ML-r²SCAN gives a-Ni$_{74}$W$_{17}$Ti$_{9}$ (remark: a learned potential made the glass) a material density of 11.06 g/cc.
ML-r²SCAN+rVV10 predicts that amorphous Sb7Se76S17 (remark: a learned potential made the glass) has a material density of 4.03 g/cc.
ML-r²SCAN+rVV10 gives amorphous Zr68Y23Pb9 oxynitride with 33% N (remark: a learned potential made the glass) a material density of 5.71 g/cc.
ML-r²SCAN+rVV10 gives non-crystalline 90.3ZrO$_{2}$–7.2TiO$_{2}$–2.6Al$_{2}$O$_{3}$ (mol%) (remark: a learned potential made the glass) a material density of 5.34 g/cc.
ML-r²SCAN+rVV10 gives amorphous Zn69B20Al11 oxide (remark: a learned potential made the glass) a material density of 4.58 g/cc.
ML-r²SCAN+rVV10 gives non-crystalline Ba$_{0.7}$Al$_{0.3}$O$_{0.7}$N$_{0.3}$ (remark: a learned potential made the glass) a material density of 5.02 g/cc.
ML-r²SCAN+rVV10 predicts that amorphous In64Si17S11Zn8 oxide (remark: a learned potential made the glass) has a material density of 5.56 g/cc.
ML-r²SCAN+rVV10 predicts that non-crystalline Ge$_{30}$Si$_{28}$Sb$_{6}$Te$_{36}$ (remark: a learned potential made the glass) has a material density of 4.77 g/cc.
ML-r²SCAN+rVV10 gives non-crystalline 52.7SnO$_{2}$–19.8Ga$_{2}$O$_{3}$–27.5BaO (mol%) (remark: a learned potential made the glass) a material density of 5.79 g/cc.
ML-r²SCAN+rVV10 predicts that non-crystalline 88.9TeO$_{2}$–6.7Al$_{2}$O$_{3}$–4.4Bi$_{2}$O$_{3}$ (mol%) (remark: a learned potential made the glass) has a material density of 5.60 g/cc.
ML-r²SCAN+rVV10 predicts that non-crystalline Si$_{49}$Ge$_{8}$Se$_{43}$ (remark: a learned potential made the glass) has a material density of 3.41 g/cc.
ML-r²SCAN+rVV10 gives amorphous Hf42Ta33Si25 oxynitride with 24% N (remark: a learned potential made the glass) a material density of 7.65 g/cc.
ML-r²SCAN+rVV10 predicts that amorphous As4S65Se31 (remark: a learned potential made the glass) has a material density of 2.79 g/cc.
ML-r²SCAN+rVV10 gives non-crystalline As$_{6}$Ge$_{5}$Te$_{71}$Si$_{18}$ (remark: a learned potential made the glass) a material density of 4.92 g/cc.
ML-r²SCAN+rVV10 gives amorphous Hf88La7Nb5 oxynitride with 50% N (remark: a learned potential made the glass) a material density of 9.55 g/cc.
ML-r²SCAN+rVV10 gives non-crystalline Ge$_{36}$Si$_{11}$Se$_{29}$Te$_{24}$ (remark: a learned potential made the glass) a material density of 4.71 g/cc.